Machine-learning estimates, not calculations

| crystal | space group | system | functional | migration barrier [eV] |
|---|---|---|---|---|
| wurtzite AlN | No. 186 | Co_i migration, +2 charge state | ML-predicted r2SCAN meta-GGA | 1.59 |